Surrogate-model predictions for real and hypothetical materials.

When the (112) surface of BaIrIn5 (P4/mmm) is calculated with ML-r2SCAN, the surface energy γ is 0.7 J m-2.
We ran ML-r2SCAN on the (100) surface of Zr5Pd5Cu2Zn8 (P2/c) and found that its surface energy γ is 1.6 J m-2.
We ran ML-r2SCAN on the (010) surface of Ag2MgSiS4 (Pc) and found that its surface energy γ is 0.4 J m-2.
We ran ML-r2SCAN+rVV10 on the (10-11) surface of Ca5Se4S (P3m1) and found that its surface energy γ is 0.6 J m-2.
We ran ML-r2SCAN on the (100) surface plane of Ag24RhSb5I30 (C2/m, #12) and found that its surface energy γ is 0.1 J m-2.
When the (112) surface plane of FeAlN (P4/nmm, #129) is calculated with ML-r2SCAN, the surface energy γ is 1.7 J m-2.
We ran ML-r2SCAN on the (0001) surface plane of KW3N4 (P-3m1, #164) and found that its surface energy γ is 0.5 J m-2.
We ran ML-r2SCAN on the (011) surface of AgHgGaSe3 (C2221) and found that its surface energy γ is 0.3 J m-2.